crystal & space group & method & R at λ = 450 nm [%] \\
\hline
Cd$_2$S & Cmc2$_1$ & ML-DFT-r2SCAN & 37.7 \\